{"formula": "orthorhombic La7Co2Zn2", "sg": "Cmmm", "xc": "ML-r²SCAN", "remark": "probably metallic, and in good metals electrons carry most of the heat", "κL,min [W m-1 K-1]": 0.331}